Estimates, from a fitted model

For each compound: ML-estimated volume per atom [Å³ per atom]; ML-estimated thermal conductivity κ [W/(m K)]; ML-estimated Debye θ [kelvins]; ML-estimated linear thermal expansion coefficient [10⁻⁶/K]; ML-estimated polycrystalline shear modulus [gigapascals]
RbHg2Cl5 | 29.1 0.401 125 35 7.0
Ca2In13Ni6 | 19.87 31.6 256 16 38.3
Cs3TbSb2O8 | 19.67 1.38 250 19 24.2
Ho3Ti3O10F | 11.58 1.71 506 10 94
CrCXeCl3F5 | 19.80 0.97 166 28 5.9
Yb3Al3NiSi2 | 18.39 11.9 312 13 52
Cs0.2Na0.8O2 | 15.80 1.33 263 31 11.0
RbSnAsO5 | 15.56 2.74 363 10 37.9
Ca0.8Sr0.2WO4 | 13.23 2.83 330 12 36.6
CSe3NO2F3 | 17.09 1.05 161 31 6.1
YAgBi2 | 25.8 28.3 176 17 23.8
ZnNdOCl2 | 20.0 1.20 245 18 23.5
BaCaGe | 33.3 1.07 222 17 18.7
Ca2MoNiO6 | 11.38 2.67 508 12 71
Rb2SnHgO4 | 18.73 1.82 215 17 19.9
KCrAsO4F [Pna21] | 14.04 2.54 414 14 36.3
AlTbTeO6 | 11.95 5.5 514 5.8 80
YPd | 21.6 47.6 244 15 30.9
Te19CoS2ClO4F4 | 26.3 0.77 160 21 12.5
NaPr3O5 | 15.16 1.77 369 14 52
HgB6H4S2N4 | 13.00 4.07 279 17 13.0
HgH3C5Cl2SeBr2 | 18.24 1.14 147 28 5.3
Sr2FeNi0.9Cu2.1O7 | 12.13 2.55 386 12 53
Co3SiInSSe | 15.36 2.20 347 12 56
Ag3BiO4 | 14.79 1.34 182 12 16.1
Nb3Fe | 16.24 18.0 384 7.5 78
ZrSb2S4O7 | 16.99 1.73 274 14 21.9
La10Se3S24 | 23.4 1.42 281 13 30.1
Eu6Co25Te27 | 21.4 1.37 210 16 27.6
NaRbTe | 36.8 1.08 165 33 9.0
Cl3Cs2F2Sb | 29.5 0.497 142 34 6.6
Eu1.98Er0.02Ge2O7 | 13.45 4.26 387 5.8 51